Neither calculated nor measured, every value below is a machine-learned model's estimate of what the named method would find. Some random noise has been added.

Note on a layer of Ir(111) on a substrate of MoB2(01-12) with an amount of fluorine equivalent to 3/4 ML sandwiched between them (remark: not checked against measurements): work of separation (relaxed separated slabs minus the joined interface, per unit area, with the impurity on its preferred side) with estimated r2SCAN meta-GGA is about 0.12 J m-2.
System: Ta in an interstitial position adjacent to substitutional F on the As site (Ta_i–F_As) in zinc-blende gallium(III) arsenide (F-43m, no. 216); functional: estimated HSE06 hybrid DFT; binding energy of the complex (neutral pair from neutral constituents, energy released on pairing): about 2.2 eV.
As for HfN(001) coated with NiAl(110), with 3.3e14 atoms/cm² of sulfur at the boundary (remark: not checked against measurements), the separation energy per unit area (after relaxation, impurity kept on the side that minimizes the energy) with estimated r2SCAN meta-GGA comes out at 0.95 J m-2.
Note that the estimated HSE06 hybrid DFT cumulative binding energy for a complex of one vacancy and two Be and one Ga on adjoining lattice sites in diamond-cubic Ge (remark: all defects neutral) is 1.8 eV.
For the relaxed separation work for Bi(0001)/CoSi2(110) with 7.5e14 atoms/cm² of carbon between film and substrate (remark: not checked against measurements), the estimated r2SCAN meta-GGA value is about 0.1 J m-2.
System: the Ta_{In}–Zn_{i} complex in CuAu-I ordered InGaAs2 (P-4m2, tetragonal, an ordered alloy); functional: estimated HSE06 hybrid DFT; pair binding energy (positive means attraction) for neutral defects: 0.71 eV.
Note on the Sr-Ni pair (Sr_{Ge}–Niᵢ) in zinc-blende Si₀.₅Ge₀.₅ (an ordered alloy): pair binding energy (neutral pair from neutral constituents, positive = bound) with estimated HSE06 hybrid DFT is about 2.7 eV.
The estimated HSE06 hybrid DFT functional places the binding energy (positive if they attract) (between neutral defects) for a complex of Fe on the Si site and Se on the Si site in zinc-blende Si0.5Ge0.5 (an ordered alloy) at 1.7 eV.
The estimated r2SCAN meta-GGA segregation energy for one palladium atom in an interstitial position at the SiGe(110) face beneath a layer of TaB (remark: an idealized interface) is about -1.39 eV.
For W on Be's site next to interstitial Nb in wurtzite BeO (P63mc), estimated HSE06 hybrid DFT gives the complex binding energy (positive means attraction) for neutral defects as 1.5 eV.
Estimated HSE06 hybrid DFT association energy (neutral pair from neutral constituents, positive if bound) for the (Pd_i–Pd_i) defect complex in zinc-blende Si0.5Ge0.5 (long-range-ordered alloy): 1.0 eV.
The table lists the estimated HSE06 hybrid DFT binding energy (positive if they attract) (between neutral defects) for the (As_O–Al_i) defect complex in beta-gallium(III) oxide as 2.2 eV.
Estimated HSE06 hybrid DFT puts the E_b (neutral pair from neutral constituents, > 0 is attractive) for the Fe-O pair (Fe_{Si}–O_{i}) in 4H-silicon carbide (No. 186) at 1.81 eV.
[estimated r2SCAN meta-GGA] The segregation energy (final minus initial energy as the dopant leaves the semiconductor interior for the best interface site) for a single manganese interstitial at the interface that SiGe(001) forms with Pd3Sn (relaxed from COD 9004160) (remark: an idealized interface) is -1.90 eV.
